compound & space group & case & method & remark & defect formation enthalpy with the Fermi energy at midgap [eV] \\
\hline
melilite-type Ba$_2$CdGe$_2$O$_7$ & - & Ba antisite on the Cd site, in the growth regime where the defect forms most readily & ML-r2SCAN with HSE06 band edges & further charges may be stable & 1.38 \\
AgFe$_2$AlSe$_4$ & P2$_1$, No. 4 & Fe vacancy defect, in the growth regime where the defect forms most readily & ML-r2SCAN+rVV10 with HSE06 band edges & further charges may be stable & 0.61 \\